# Output of a DFT surrogate for known or invented materials (not simulated directly)

Sr3AgSbTe9P2S24 (space group P-1) by ML-r2SCAN+rVV10 => modulus of rigidity 11.0 GPa
BaMg3Sb3 (space group Pm-3n) by ML-DFT (r2SCAN) => modulus of rigidity 10.4 GPa